Rough figures, taken from calculations and perturbed at random.

The energy of segregation to the interface from within AlN for AlN on (0001) GaN with Te substitution for N at the interface (2.85×10¹⁴ cm⁻²), according to approximate r2SCAN meta-GGA, is about -1.3 eV.
The energy of segregation to the interface from within Si₀.₇₅Ge₀.₂₅ for Li as an interstitial at the interface of Si0.75Ge0.25 on Si(110) (0.6×10¹⁴ per cm²) (remark: the alloy is an ordered stand-in), according to approximate r2SCAN meta-GGA, is about 0.0 eV.
For the impurity energy at the interface relative to the Si interior of Al_Ge or Al_Si at the Si₀.₅Ge₀.₅/Si(110) interface (1.19×10¹⁴ cm⁻²) (remark: the alloy is an ordered stand-in), approximate r2SCAN meta-GGA yields about -0.31 eV.
What does approximate r2SCAN meta-GGA give for the energy of segregation to the interface from within Al₀.₅Ga₀.₅As of Mg in place of Al or Ga at the interface of Al0.5Ga0.5As on GaAs(001) (0.78×10¹⁴ per cm²)? -0.02 eV.
In approximate r2SCAN meta-GGA, the energy of segregation to the interface from within Si₀.₇₅Ge₀.₂₅ associated with Ga in place of Ge or Si at the interface of Si0.75Ge0.25 on Si(110) (1.19×10¹⁴ per cm²) (remark: the alloy is an ordered stand-in) is about 0.0 eV.
Applied to interstitial copper at the interface of germanium grown on (110)-oriented silicon (0.8×10¹⁴ cm⁻²) (remark: another sort of site lies lower), approximate r2SCAN meta-GGA gives the impurity energy at the interface relative to the Ge interior as about -0.38 eV.
Density functional theory with approximate r2SCAN meta-GGA puts the impurity energy at the interface relative to the Ge interior for substitutional Sn on the Ge site at the GaAs/Ge(110) interface (0.73×10¹⁴ cm⁻²) at about -0.2 eV.
The approximate HSE06 hybrid DFT functional places the impurity energy at the interface relative to the Si interior for In_Ge or In_Si at the Ge/Si(111) interface (1.95×10¹⁴ cm⁻²) at about -0.43 eV.
Approximate HSE06 hybrid DFT puts the energy of segregation to the interface from within In₀.₅Al₀.₅P for H as an interstitial at the interface of In0.5Al0.5P on In0.5Ga0.5P(001) (1.55×10¹⁴ per cm²) at -0.03 eV.
The table lists the approximate r2SCAN meta-GGA impurity energy at the interface relative to the Si interior for Be in place of Ge or Si at the interface of Ge on Si(001) (1.69×10¹⁴ per cm²) as -1.0 eV.
For reference, the approximate r2SCAN meta-GGA energy of segregation to the interface from within InP for interfacial Be occupying Al or In lattice sites in the In₀.₅Al₀.₅As/InP(001) heterostructure (0.72×10¹⁴ cm⁻²) is -0.1 eV.
